Machine-learning estimates, not calculations

cubic SrHg(110) on top of orthorhombic GeSe(001) | ML-predicted r2SCAN+rVV10 (remark: this method failed a lab check: work of separation) | work of separation: 1.2 J/m²
cubic LuMg(100) on top of cubic PbTiO3(100) | ML-predicted r2SCAN+rVV10 (remark: this method failed a lab check: work of separation) | work of separation: 3.02 J/m²
cubic ZrN(100) on top of tetragonal AgGaS2(110) | ML-predicted r2SCAN+rVV10 (remark: this method failed a lab check: work of separation) | work of separation: 1.42 J/m²
hexagonal Ti3Al(0001) on top of cubic PdGa(110) | ML-predicted r2SCAN+rVV10 | work of separation: 3.63 J/m²
orthorhombic BaAu2P4(001) on top of tetragonal MgF2(100) | ML-predicted r2SCAN+rVV10 | work of separation: 0.26 J/m²
tetragonal PdS(001) on top of cubic ZnSe2(100) | ML-predicted r2SCAN+rVV10 | work of separation: 0.72 J/m²
trigonal CaCd2P2(0001) on top of rhombohedral Ba3V2O8(0001) | ML-predicted r2SCAN+rVV10 | work of separation: 0.49 J/m²
tetragonal NbRu(110) on top of orthorhombic ScGe(001) | ML-predicted r2SCAN+rVV10 | work of separation: 3.14 J/m²
film of Al(001) on SrMoO4(112) (scheelite type) | ML-predicted r2SCAN+rVV10 (remark: this method failed a lab check: a work of adhesion's change between two substrates) | work of separation: 0.74 J/m²
cubic YAg(110) on top of cubic HfB12(111) | ML-predicted r2SCAN+rVV10 | work of separation: 3.94 J/m²
cubic YSb(100) on top of cubic Li(100) | ML-predicted r2SCAN+rVV10 | work of separation: 1 J/m²
cubic SrMg(110) on top of cubic Li(110) | ML-predicted r2SCAN+rVV10 | work of separation: 0.95 J/m²
film of Ti(0001) on TiAl-ended Ti3AlC(001) (antiperovskite type) | ML-predicted r2SCAN+rVV10 (remark: this method has passed no lab check, and failed one on pairs that react) | work of separation: 3.58 J/m²
rhombohedral CuCrO2(1-102) on top of orthorhombic Sr2Nb2O7(010) | ML-predicted r2SCAN+rVV10 | work of separation: 0.96 J/m²
cubic ZrC(100) on top of cubic ZrW2(100) | ML-predicted r2SCAN+rVV10 | work of separation: 3.7 J/m²
orthorhombic K2S3(110) on top of hexagonal ZnS(10-10) [4H polytype] | ML-predicted r2SCAN+rVV10 | work of separation: 0.41 J/m²